Surrogate-model predictions

zinc-blende SiGe (F-43m), Ge vacancy adjacent to an O substitutional on Si, modeled as an ordered alloy by estimated HSE06 -> binding energy (positive if they attract) (Fermi level at the valence band's top) 2.11 eV
rutile GeO2 (P42/mnm), interstitial F atom adjacent to a Sr substitutional on Ge by ML-estimated HSE06 -> binding energy (positive if they attract) (Sr_Ge(-1) + F_i(-1) → Sr_Ge–F_i(-2)) 0.92 eV
α-quartz SiO2, interstitial N atom adjacent to a Hf substitutional on Si by estimated HSE06 -> binding energy (positive if they attract) (Hf_Si(0) + N_i(+2) → Hf_Si–N_i(+2)) 0.53 eV
hexagonal GaN, interstitial F atom adjacent to an interstitial Cl atom by surrogate HSE06 (remark: shallow levels aren't counted) -> transition level above valence band (0/-1) 2.93 eV
3C-SiC (F-43m), Sr substitutional on C adjacent to a Be substitutional on Si by estimated HSE06 -> binding energy (positive if they attract) (Be_Si(-1) + Sr_C(+1) → Be_Si–Sr_C(0)) 3.76 eV
corundum (Al2O3), Ti substitutional on Al adjacent to a Sn substitutional on Al by ML-HSE06 -> binding energy (positive if they attract) (Sn_Al(+1) + Ti_Al(0) → Sn_Al–Ti_Al(+1)) 0.09 eV
zinc-blende ZnS (F-43m), interstitial Cr next to interstitial H by ML-HSE06 -> binding energy (positive if they attract) (between neutral defects) 1.92 eV
baddeleyite-type HfO2, Ta substitutional on Hf adjacent to a Nb substitutional on Hf by ML-estimated HSE06 (remark: shallow levels aren't counted) -> transition level below conduction band (+1/0) 1.44 eV
wurtzite AlN (P63mc), Zr substitutional on Al adjacent to a Ni substitutional on Al by ML-predicted HSE06 -> binding energy (positive if they attract) (between neutral defects) 3.77 eV
2H-MoS2 (P63/mmc), Sb on Mo's site next to Ti on Mo's site by ML-predicted HSE06 -> binding energy (positive if they attract) (Sb_Mo(-1) + Ti_Mo(-2) → Sb_Mo–Ti_Mo(-3)) -0.81 eV
bixbyite In2O3 (Ia-3), S on O's site next to Zr on In's site by ML-estimated HSE06 -> binding energy (positive if they attract) (S_O(+4) + Zr_In(+1) → S_O–Zr_In(+5)) -1.31 eV
ZrO2 (P42/nmc), In migration by the vacancy mechanism, tetragonal, on Zr's site, paired with a vacancy of Zr, charge -5 by ML-predicted HSE06 -> migration barrier 2.76 eV
rhombohedral LaAlO3 (R-3c), interstitial Cr atom adjacent to a Sn substitutional on La by ML-estimated HSE06 -> binding energy (positive if they attract) (Sn_La(0) + Cr_i(+1) → Sn_La–Cr_i(+1)) 1.13 eV
cubic Y2O3 (Ia-3), Cl on O's site next to N on O's site by ML-estimated HSE06 (remark: shallow levels aren't counted) -> transition level above valence band (+1/0) 2.21 eV
diamond cubic Si (Fd-3m), interstitial Co next to interstitial O by ML-HSE06 -> binding energy (positive if they attract) (between neutral defects) 0.39 eV
cuprite Cu2O, Sn hopping between interstitial positions, q=+2 by ML-r2SCAN -> migration barrier 0.57 eV